Estimated by a model fitted to DFT

estimated r2SCAN+rVV10 gives the Pt (111)/LaAlO3 (11−20) interface (remark: this method failed a lab check: a work of adhesion's change between two substrates) a separation work of 1.29 J m-2.
estimated r2SCAN+rVV10 gives Cs2GeF6 (110) covered by Zn2SnO4 (100) [spinel (110)] an ideal work of separation (W_sep) of 0.9 J m-2.
estimated r2SCAN+rVV10 gives Ag5SbS4 (110) covered by Cr (110) (remark: this method failed a lab check: work of separation) an ideal work of separation (W_sep) of 2.47 J m-2.
estimated r2SCAN+rVV10 gives R-3m CuRhO2(10-14) on F-43m AlP(110) an ideal work of separation (W_sep) of 2.16 J m-2.
estimated r2SCAN+rVV10 gives Bi2OS2 (001) covered by RhTe (10-10) (remark: this method failed a lab check: work of separation) an ideal work of separation (W_sep) of 0.33 J m-2.
estimated r2SCAN+rVV10 gives the Li (110)/W-terminated W2B (001) interface (remark: this method has passed no lab check, and failed one on pairs that react) a separation work of 2.5 J m-2.
estimated r2SCAN+rVV10 predicts that Hf5Ge3 (10-10) covered by Cu3Au (100) has an ideal work of separation (W_sep) of 3.74 J m-2.
estimated r2SCAN+rVV10 gives CuInTe2 (001) covered by OsAl2 (001) an ideal work of separation (W_sep) of 1.5 J m-2.
estimated r2SCAN+rVV10 predicts that Cu2ZnSnS4 (001) covered by BaMoO4 (101) has an ideal work of separation (W_sep) of 0.6 J m-2.
estimated r2SCAN+rVV10 predicts that PtAl (111) covered by Mo3Ge (100) has an ideal work of separation (W_sep) of 4.04 J m-2.
estimated r2SCAN+rVV10 gives MgCN2 (01-12) covered by rhombohedral Al2O3 (01-12) an ideal work of separation (W_sep) of 0.95 J m-2.
estimated r2SCAN+rVV10 predicts that Ba5Nb4O15 (0001) covered by ZrNi3 (0001) (remark: this method failed a lab check: work of separation) has an ideal work of separation (W_sep) of 1.06 J m-2.